ML-r2SCAN gives Si6Mo4Pt2O21 (C2/m) an estimated band gap Eg of 0.50 eV.
ML-r2SCAN gives Ni5Si (Amm2) an estimated band gap Eg of 0.00 eV.
ML-r2SCAN+U predicts that Mg2NiMoO6 (P-1) has an estimated band gap Eg of 2.18 eV.
ML-PBEsol predicts that HfTa6Mo5 (P4/mmm) has an estimated band gap Eg of 0.00 eV.
ML-r2SCAN predicts that ScMn2Mo8 (C2/m) has an estimated band gap Eg of 0.00 eV.
ML-r2SCAN+rVV10 gives La2Te2S (R-3m) an estimated band gap Eg of 1.33 eV.
ML-r2SCAN gives Mg2NbZnNi (P3m1) an estimated band gap Eg of 0.00 eV.
ML-r2SCAN predicts that Ba3Ca6Cu2NiGe9 (P-6m2) has an estimated band gap Eg of 0.00 eV.
ML-r2SCAN gives Cs3K6Sc3TeO12 (P4bm) an estimated band gap Eg of 2.81 eV.
ML-r2SCAN+rVV10 gives RbHTe2O6 (C2/c) an estimated band gap Eg of 3.52 eV.
ML-r2SCAN predicts that Hf4GaSb3 (R3) has an estimated band gap Eg of 0.00 eV.
ML-r2SCAN predicts that Ti3Ni7P4 (C2/m) has an estimated band gap Eg of 0.00 eV.